compound	symmetry	system	functional	remark	result
Ca$_5$Ge$_3$–In$_2$AsP (001) interface	-	-	ML-r²SCAN	-	interface energy -0.8 J/m²
Zr$_{0.96}$Ta$_{0.04}$O$_{2.02}$ glass	-	-	ML-r2SCAN with HSE06's shift	a learned potential made the glass; this method failed a lab check	predicted Tauc gap 5.0 eV
Rb$_2$PtTeO$_6$	P1	-	ML-r²SCAN	without LO-TO splitting	highest zone-center phonon frequency 699 cm-1
Hf$_{0.83}$Sc$_{0.17}$O$_x$N$_y$ glass (N/(N+O) = 0.08)	-	-	ML-r2SCAN with HSE06's shift	a learned potential made the glass; this method failed a lab check	predicted Tauc gap 4.4 eV
zinc(II) oxide (ZnO)	P6$_3$mc	Cl-on-O substitution	ML-DD-RSH-CAM	further charges may be stable	transition level above valence band (+1/0) 3.8 eV
Sb (0001)/1L HfS$_2$ contact	-	-	ML-r2SCAN+rVV10 with HSE06 band edges	this method failed a lab check	electron barrier 0.2 eV
Co$_2$GdS$_3$	P-3m1	(0001) surface	ML-r2SCAN+rVV10	-	work function 4.9 eV
HfCu$_2$	Pa-3	-	ML-r²SCAN	-	bulk modulus 149 GPa
Pmc21 AlGaN2(110) [wurtzite (10-10)] on P63/mmc MgMoN2(0001)	-	-	ML-r2SCAN+rVV10	this method failed a lab check	work of separation 2.1 J/m²
La$_4$Al$_6$Ag$_3$Pt$_9$	Pm	-	ML-r²SCAN	-	formation energy -1.0 eV/atom
IrMo on amorphous Al2O3 with 4.5 O/nm² between them	-	-	ML-r²SCAN	a learned potential made the glass	unrelaxed work of separation 2.3 J/m²
BaPt$_2$Si	R-3m	-	ML-r²SCAN	-	formation energy -1.0 eV/atom
phosphorus (P)	Im-3m	isolated Rh solute atom	ML-r²SCAN	-	heat of solution from its element -1.2 eV
a-La0.37Ti0.28Hf0.19Al0.16O1.73	-	-	ML-r2SCAN+rVV10	a learned potential made the glass	Young's modulus 105 GPa
AlZr$_2$Se$_2$	I4/mmm	-	ML-r2SCAN+rVV10	-	bulk modulus 79 GPa
NiFeSe$_2$	P-4m2	-	ML-r2SCAN+rVV10	without LO-TO splitting	highest zone-center phonon frequency 268 cm-1